Estimates, from a fitted model

Each compound, then its ML-estimated band gap [electron-volts]
AlHg₄As₄.₁Br₁.₉, 1.50
PrMn7S12, 1.06
Au4C3, 1.45
ErAl(SbO₄)₂, 3.99
TbNb₂InO₈, 4.23
Sr2CaAg6O6, 2.43
RbLaGeS₄ (P2₁, monoclinic), 3.43
Ho3V3CrNiO16, 2.13
PtAlS, 1.21
NaGaSe₂, 2.93
Al₀.₆₄In₀.₁₃Ga₀.₂₂₇₇B₀.₀₀₂₃N, 4.17
BaK₂GeSe₄, 2.77
NaHgSbS3, 2.13
K₀.₉₆Cs₀.₀₄BSe₂, 2.76
Na₄NbN₃ (Ibca, orthorhombic), 2.23
Na₂Hg₀.₄₃Cd₀.₅₇SnS₄, 2.48